# Machine-learning estimates for materials that may not exist

[ML-r2SCAN] tetragonal HfGeO4 (space group I-4m2, no. 119): phonon free energy Fph(50 K) = 74.7 meV atom⁻¹
[ML-r2SCAN] orthorhombic VCdO3Cl (space group Pnma, no. 62): phonon free energy Fph(50 K) = 60.6 meV atom⁻¹